Surrogate-model predictions

At the ML-predicted DFT-HSE06 level, Mg_Ga-V_N in wurtzite GaN shows a binding energy of the complex for Fermi level at the valence band maximum (positive means attraction) of 1.5 eV.
At the ML-estimated DFT-HSE06 level, As_Hf-K_Hf in monoclinic HfO2 (remark: shallow levels aren't counted) shows a transition level (-2/-4) above E_v of 4.03 eV.
At the estimated DFT-HSE06 level, Ge_Si-Sc_Si in α-quartz SiO2 (P3221) shows a binding energy of the complex for (Ge_Si–Sc_Si)[-1] from Ge_Si[0] + Sc_Si[-1] (positive means attraction) of -0.02 eV.
According to ML-estimated DFT-HSE06, Ta migration by the vacancy mechanism in SiC (F-43m) (3C, on Si's site, paired with a vacancy of Si, charge +1) has a migration barrier of 6.25 eV.
According to estimated DFT-HSE06, Sr on Al's site next to a vacancy of N in wurtzite AlN (P63mc) has a binding energy of the complex for neutral pair from neutral constituents (positive means attraction) of 5.21 eV.
According to ML-DFT-HSE06, Mg_Si-Cr_i in c-Si has a binding energy of the complex for neutral pair from neutral constituents (positive means attraction) of 2.29 eV.
According to estimated DFT-HSE06, Fe_Ga-C_i in β-Ga2O3 (C2/m) has a binding energy of the complex for (Fe_Ga–C_i)[-1] from Fe_Ga[-1] + C_i[0] (positive means attraction) of 0.53 eV.
According to surrogate DFT-HSE06, Ba_Zr-F_O in monoclinic ZrO2 has a binding energy of the complex for (Ba_Zr–F_O)[+2] from Ba_Zr[+1] + F_O[+1] (positive means attraction) of 0.42 eV.
According to ML-predicted DFT-HSE06, B_Ge-H_Ge in zinc-blende SiGe (F-43m) (ordered alloy) has a binding energy of the complex for (B_Ge–H_Ge)[-2] from B_Ge[-1] + H_Ge[-1] (positive means attraction) of -0.33 eV.
At the ML-predicted DFT-r2SCAN level, diffusion of interstitial nitrogen in wurtzite ZnO (P63mc) (neutral) shows a migration barrier of 1.64 eV.
At the ML-estimated DFT-HSE06 level, Ba on Hf's site next to Lu on Hf's site in HfZrO4 (Pc) (an ordered alloy) shows a binding energy of the complex for (Ba_Hf–Lu_Hf)[0] from Ba_Hf[+1] + Lu_Hf[-1] (positive means attraction) of 0.31 eV.
At the surrogate DFT-HSE06 level, Li_B-N_B in cubic BN shows a binding energy of the complex for (Li_B–N_B)[0] from Li_B[-1] + N_B[+1] (positive means attraction) of 3.44 eV.
At the surrogate DFT-HSE06 level, Mg_Al-P_Al in α-Al2O3 (R-3c) (remark: shallow levels aren't counted) shows a transition level (+1/-1) above E_v of 5.3 eV.